Task: estimate the ML-r2SCAN+rVV10 with HSE06 band edges result for P4/nmm LiOH(001) on P21/c TaON(100), fit 2.
Answer: VBM of LiOH relative to TaON 0.84 eV

Q: What does ML-r2SCAN+rVV10 with HSE06 band edges give for P-3m1 MgBr2(0001)/Cmc2_1 Y3GaO6(110)?
A: The VBM of MgBr2 relative to Y3GaO6 is -1.78 eV.

Task: estimate the ML-r2SCAN+rVV10 with HSE06 band edges result for Fm-3m Xe(100) on I-42d AgAlSe2(101).
Answer: VBM of Xe relative to AgAlSe2 -2.07 eV

Q: What does ML-r2SCAN+rVV10 with HSE06 band edges give for Fm-3m PbF2(111)/Pm-3m TlBr(110)?
A: The VBM of PbF2 relative to TlBr is -1.77 eV.

Q: What does ML-r2SCAN+rVV10 with HSE06 band edges give for Pm-3m RbGeI3(100)/P6_3mc CdBr2(0001) [4H polytype]?
A: The VBM of RbGeI3 relative to CdBr2 is 3.43 eV.

Q: What does ML-r2SCAN+rVV10 with HSE06 band edges give for Pnma LaGaO3(001)/R-3m RbTmO2(10-14) (remark: 4f levels left out)?
A: The VBM of LaGaO3 relative to RbTmO2 is -0.69 eV.

Task: estimate the ML-r2SCAN+rVV10 with HSE06 band edges result for P-3m1 MgI2(0001)/P6_3/mmc InGaO3(10-10), coincidence cell 3.
Answer: VBM of MgI2 relative to InGaO3 0.37 eV

Task: estimate the ML-r2SCAN+rVV10 with HSE06 band edges result for Cmcm Ta3N5(110)/Cmc2_1 Sb2SiO5(100).
Answer: VBM of Ta3N5 relative to Sb2SiO5 1.12 eV

Q: What does ML-r2SCAN+rVV10 with HSE06 band edges give for I4_1/amd LuPO4(110)/Pbcn CaNb2O6(100)?
A: The VBM of LuPO4 relative to CaNb2O6 is -1.79 eV.

Q: What does ML-r2SCAN+rVV10 with HSE06 band edges give for P4/nmm BaHCl(001)/P4_2/mnm ZnF2(110)?
A: The VBM of BaHCl relative to ZnF2 is 3.40 eV.

Task: estimate the ML-r2SCAN+rVV10 with HSE06 band edges result for Pm-3m SrTiO3(100) on I-42m NiSi3P4(102), fit 2.
Answer: VBM of SrTiO3 relative to NiSi3P4 -2.49 eV

Q: What does ML-r2SCAN+rVV10 with HSE06 band edges give for P6_3mc AlN(11-20)/P3_121 AlAsO4(0001)?
A: The VBM of AlN relative to AlAsO4 is 2.53 eV.

Q: What does ML-r2SCAN+rVV10 with HSE06 band edges give for R-3m NaYS2(10-14)/P4_2/mnm MgH2(110)?
A: The VBM of NaYS2 relative to MgH2 is 0.82 eV.

Q: What does ML-r2SCAN+rVV10 with HSE06 band edges give for P4/nmm BaHfN2(001)/P6_3/mmc CuAlO2(10-10)?
A: The VBM of BaHfN2 relative to CuAlO2 is 2.57 eV.

Q: What does ML-r2SCAN+rVV10 with HSE06 band edges give for Pna2_1 ZnSiN2(010)/R-3 La4Ti3O12(10-14), coincidence cell 2?
A: The VBM of ZnSiN2 relative to La4Ti3O12 is 1.02 eV.

Q: What does ML-r2SCAN+rVV10 with HSE06 band edges give for Fm-3m MgO(100)/P2_1/c LaVO4(010)?
A: The VBM of MgO relative to LaVO4 is 1.66 eV.